ML estimates for known or invented materials (not calculations)

Y3SbW4O18 [P2], O vacancy by ML-DD-RSH-CAM (remark: further charges may be stable) → transition level above valence band (0/-1) 3.86 eV